Machine-learning estimates, not calculations

Q: What does ML-predicted DFT-HSE06 give for the (Cl_Se + Nb_Zn) complex in ZnSe (zinc(II) selenide)?
A: The binding energy of the complex for (Cl_Se–Nb_Zn)^{+1} from Cl_Se^{+1} + Nb_Zn^{0} (> 0 is attractive) is 0.32 eV.

Q: What does surrogate DFT-HSE06 give for As on La's site next to interstitial Na in hexagonal La2O3 (space group P-3m1)?
A: The binding energy of the complex for (As_La–Na_i)^{-3} from As_La^{-4} + Na_i^{+1} (> 0 is attractive) is 1.3 eV.

Task: estimate the estimated DFT-HSE06 result for the (F_i + F_i) complex in 3C-carborundum.
Answer: binding energy of the complex for EF at the CBM (> 0 is attractive) -0.26 eV

Q: What does estimated DFT-HSE06 give for As on O's site next to Zr on Hf's site in monoclinic HfO2 (space group P21/c)?
A: The binding energy of the complex for (As_O–Zr_Hf)^{+5} from As_O^{+5} + Zr_Hf^{0} (> 0 is attractive) is 0.09 eV.

Q: What does ML-predicted DFT-HSE06 give for C on N's site next to Se on N's site in wurtzite GaN (space group P63mc)?
A: The binding energy of the complex for neutral pair from neutral constituents (> 0 is attractive) is 2.91 eV.

Q: What does surrogate DFT-HSE06 give for the (La_Y + N_O) complex in bixbyite yttrium(III) oxide?
A: The binding energy of the complex for (La_Y–N_O)^{0} from La_Y^{0} + N_O^{0} (> 0 is attractive) is 0.11 eV.

Task: estimate the estimated DFT-HSE06 result for the (Cl_S + Ga_Mo) complex in 2H-molybdenum(IV) sulfide.
Answer: binding energy of the complex for (Cl_S–Ga_Mo)^{-1} from Cl_S^{+1} + Ga_Mo^{-2} (> 0 is attractive) 1.53 eV

Task: estimate the ML-estimated DFT-HSE06 result for the (Be_W + F_Se) complex in 2H-tungsten(IV) selenide.
Answer: binding energy of the complex for (Be_W–F_Se)^{-2} from Be_W^{-2} + F_Se^{0} (> 0 is attractive) 1.8 eV

Task: estimate the ML-estimated DFT-HSE06 result for the (Zn_Ga + K_i) complex in GaP (gallium(III) phosphide).
Answer: binding energy of the complex for EF at midgap (> 0 is attractive) 0.5 eV

Q: What does ML-estimated DFT-HSE06 give for O on Ge's site next to interstitial Cu in zinc-blende SiGe (space group F-43m) (an ordered alloy)?
A: The binding energy of the complex for (O_Ge–Cu_i)^{-1} from O_Ge^{0} + Cu_i^{-1} (> 0 is attractive) is 1.76 eV.

Q: What does surrogate DFT-HSE06 give for the (Cu_Si + v_O) complex in sinoite (disilicon dinitride oxide)?
A: The binding energy of the complex for (Cu_Si–v_O)^{-2} from Cu_Si^{-2} + v_O^{0} (> 0 is attractive) is 2.17 eV.

Q: What does estimated DFT-HSE06 give for the (B_Sc + Sr_Sc) complex in bixbyite scandium(III) oxide?
A: The binding energy of the complex for (B_Sc–Sr_Sc)^{+1} from B_Sc^{+1} + Sr_Sc^{0} (> 0 is attractive) is 1.32 eV.

Task: estimate the surrogate DFT-HSE06 result for the (Be_i + Mn_i) complex in Si (elemental silicon).
Answer: binding energy of the complex for EF at midgap (> 0 is attractive) 1.17 eV

Q: What does estimated DFT-HSE06 give for the (As_Ga + Ga_i) complex in β-gallia (space group C2/m, no. 12)?
A: The binding energy of the complex for (As_Ga–Ga_i)^{+5} from As_Ga^{+2} + Ga_i^{+3} (> 0 is attractive) is -1.82 eV.

Q: What does ML-estimated DFT-HSE06 give for the (F_O + Co_i) complex in alpha-aluminium oxide (space group R-3c, no. 167)?
A: The binding energy of the complex for (F_O–Co_i)^{+3} from F_O^{+1} + Co_i^{+2} (> 0 is attractive) is -0.78 eV.

Task: estimate the ML-estimated DFT-HSE06 result for the (Ba_Zr + Y_Zr) complex in monoclinic HfZrO4 (hafnium zirconate) (space group Pc, no. 7) (an ordered alloy).
Answer: binding energy of the complex for Fermi level at the host's own trapped hole's level (> 0 is attractive) 0.17 eV

Task: estimate the surrogate DFT-HSE06 result for O on Zr's site next to W on Si's site in ZrSiO4 (space group I41/amd).
Answer: binding energy of the complex for EF at midgap (> 0 is attractive) 1.8 eV

Q: What does ML-predicted DFT-HSE06 give for Ta on Al's site next to Ta on Al's site in rhombohedral LaAlO3 (space group R-3c)?
A: The binding energy of the complex for (Ta_Al–Ta_Al)^{+2} from Ta_Al^{+1} + Ta_Al^{+1} (> 0 is attractive) is 0.35 eV.

Q: What does ML-estimated DFT-HSE06 give for the (v_In + O_i) complex in CuAu-I ordered InGaAs2 (an ordered alloy)?
A: The binding energy of the complex for (v_In–O_i)^{0} from v_In^{0} + O_i^{0} (> 0 is attractive) is 1.04 eV.

Task: estimate the ML-estimated DFT-HSE06 result for the (Ag_Zn + Zr_Zn) complex in ZnO (zinc(II) oxide).
Answer: binding energy of the complex for (Ag_Zn–Zr_Zn)^{+2} from Ag_Zn^{0} + Zr_Zn^{+2} (> 0 is attractive) 0.25 eV

Task: estimate the ML-predicted DFT-HSE06 result for the (Se_N + v_N) complex in β-trisilicon tetranitride.
Answer: binding energy of the complex for neutral pair from neutral constituents (> 0 is attractive) 3.52 eV

Task: estimate the surrogate DFT-HSE06 result for Be on In's site next to a vacancy of O in bixbyite In2O3 (space group Ia-3).
Answer: binding energy of the complex for EF at the CBM (> 0 is attractive) 1.66 eV

Q: What does ML-predicted DFT-HSE06 give for the complex formed by Cu at an interstitial site and vanadium at an interstitial site in low quartz (silicon dioxide)?
A: The binding energy of the complex for neutral pair from neutral constituents (> 0 is attractive) is 2.79 eV.

Q: What does surrogate DFT-HSE06 give for the (Ge_Ga + Sn_Ga) complex in GaAs (gallium(III) arsenide)?
A: The binding energy of the complex for (Ge_Ga–Sn_Ga)^{+2} from Ge_Ga^{+1} + Sn_Ga^{+1} (> 0 is attractive) is -0.28 eV.

Q: What does ML-DFT-HSE06 give for La on Ga's site next to Zn on Ga's site in InGaZnO4 (space group P2/m) (an ordered alloy)?
A: The binding energy of the complex for (La_Ga–Zn_Ga)^{+1} from La_Ga^{+1} + Zn_Ga^{0} (> 0 is attractive) is 0.42 eV.

Q: What does estimated DFT-HSE06 give for the (B_Ti + v_Ti) complex in anatase titania?
A: The binding energy of the complex for (B_Ti–v_Ti)^{-5} from B_Ti^{-1} + v_Ti^{-4} (> 0 is attractive) is 0.2 eV.

Task: estimate the ML-predicted DFT-HSE06 result for the (Cl_i + O_i) complex in MgO (magnesia).
Answer: binding energy of the complex for EF at the CBM (> 0 is attractive) -0.02 eV

Task: estimate the surrogate DFT-HSE06 result for As on O's site next to Cl on O's site in monoclinic ZrO2 (space group P21/c).
Answer: binding energy of the complex for (As_O–Cl_O)^{+2} from As_O^{+1} + Cl_O^{+1} (> 0 is attractive) 0.53 eV

Q: What does ML-estimated DFT-HSE06 give for the (Be_Al + N_i) complex in AlN (aluminium nitride)?
A: The binding energy of the complex for neutral pair from neutral constituents (> 0 is attractive) is 2.89 eV.

Q: What does ML-predicted DFT-HSE06 give for the (Ga_B + N_B) complex in hexagonal boron nitride?
A: The binding energy of the complex for (Ga_B–N_B)^{+2} from Ga_B^{0} + N_B^{+2} (> 0 is attractive) is 0.69 eV.

Q: What does ML-DFT-HSE06 give for the (Cu_Ge + La_Ge) complex in quartz-type germanium oxide?
A: The binding energy of the complex for EF at the CBM (> 0 is attractive) is -1.3 eV.

Q: What does ML-estimated DFT-HSE06 give for the (Li_Cd + v_Te) complex in CdTe (cadmium(II) telluride)?
A: The binding energy of the complex for neutral pair from neutral constituents (> 0 is attractive) is 1.5 eV.